These calculated values have been blurred a little, so none is exact.

Note on P interstitial migration in corundum alumina (R-3c, 1- charge state): migration energy (E<sub>m</sub>) for three-dimensional transport with approximate DFT-HSE06 is 1.09 eV.
With approximate DFT-r2SCAN, the E<sub>m</sub> (3D, upper bound) for B migration by the interstitial mechanism in GeO2 (P42/mnm, rutile, charge +3) is about 2.5 eV.
Within approximate DFT-HSE06, the migration energy (E<sub>m</sub>) for three-dimensional transport for Co interstitial migration in garnet YAG (Ia-3d, neutral charge state, unpaired electrons: 1) comes to about 0.8 eV.
Note on a film of Pt<sub>2</sub>Ga<sub>3</sub> on AlGaN<sub>2</sub> (10-10) (remark: this method failed its lab check): E<sub>F</sub> − E<sub>v</sub> at the interface with approximate r2SCAN with HSE06 band edges is 2.0 eV.
If approximate DFT-r2SCAN is used for Mn migration by the interstitial mechanism in Al2O3 (R-3c, corundum, charge +1) (remark: At the highest saddle the closed shell isn't the lowest electronic state; If the spin changes on the way, to 4 unpaired electrons, the barrier in r2SCAN could be as low as 2.69 eV; If the spin changes on the way, to 4 unpaired electrons, the barrier in HSE06 could be as low as 2.47 eV; If the spin changes on the way, to 2 unpaired electrons, the barrier in r2SCAN in the smaller cell could be as low as 3.43 eV), the resulting E<sub>m</sub> (3D, upper bound) is 4.80 eV.
In the approximate DFT-HSE06 description of S on N's site next to Y on Al's site in wurtzite AlN (P63mc), the binding energy (neutral pair from neutral constituents, energy cost of separating the pair) is 0.4 eV.
For F interstitial migration in zinc telluride (ZnTe) (1- charge state), the migration energy (E<sub>m</sub>) for three-dimensional transport at the approximate DFT-r2SCAN level of theory is about 0.8 eV.
For P63/mmc BN(0001) on Fddd BaAu2P4(011), approximate r2SCAN+rVV10 with HSE06 band edges gives the conduction band offset E<sub>c</sub>(BN) − E<sub>c</sub>(BaAu<sub>2</sub>P<sub>4</sub>) as about 2.76 eV.
In this work, the E(3+/2+) - E<sub>VBM</sub> for a defect pair of a Zn atom occupying an Al lattice site and a C atom occupying an Al lattice site in sapphire (alumina) at the approximate PBE0 level is 0.0 eV.
Approximate DFT-r2SCAN | a defect pair of a Sc atom occupying a Ga lattice site and a P atom occupying a N lattice site in gallium nitride (GaN) | binding energy ((P<sub>N</sub>–Sc<sub>Ga</sub>)<sup>0</sup> from P<sub>N</sub><sup>0</sup> + Sc<sub>Ga</sub><sup>0</sup>, energy cost of separating the pair) | about -0.41 eV
This section concerns a defect pair of a Ta atom occupying a Hf lattice site and a Mg atom occupying a Hf lattice site in orthorhombic hafnium oxide (HfO<sub>2</sub>) (Pca2<sub>1</sub>), whose metastable E(3-/4-) - E<sub>VBM</sub> in approximate DFT-r2SCAN is about 4.9 eV.
The approximate DFT-r2SCAN prediction for the E<sub>m</sub> (3D, upper bound) of Ar interstitial migration in rutile titanium dioxide (P4<sub>2</sub>/mnm, neutral charge state) (remark: In r2SCAN a form with the displaced host atom further from the guest, or the host further rearranged, lies up to 0.3 eV below the lowest compact form) is about 1.8 eV.
Our approximate DFT-r2SCAN estimate of the formation energy ΔE<sub>f</sub> per vacancy for the Ti–vacancy pair moving on the Ir sublattice in iridium (Ir) is about 1.73 eV.
For reference, the approximate DFT-r2SCAN migration energy for two-dimensional diffusion in the (0 0 1) plane for Be interstitial migration in hexagonal lanthanum oxide (P-3m1, 2+ charge state) (remark: The lowest form's or the saddle's largest moves, in the smaller cell and then in HSE06, add up to over 0.8 Å, so HSE06's value is less sure) is 0.78 eV.
The approximate DFT-HSE06 data give the E(2+/0) - E<sub>VBM</sub> for Zr on Hf's site next to interstitial O in monoclinic HfO2 (P21/c) as about 1.08 eV.
In approximate r2SCAN (VASP, relaxed, force limit: 0.01, spin orbit: False), the segregation energy relative to the bulk associated with the Sn-on-Si substitution with 5 Ti and 2 Si neighbours in the film of the a-Ti<sub>0.50</sub>Si<sub>0.50</sub>-on-Si contact (site 2, sample 4) is -0.4 eV.
[approximate r2SCAN+rVV10] The work of adhesion W<sub>adh</sub> for rigid separation for a lead (110) contact to monolayer zirconium diselenide is about 0.6 J m⁻².
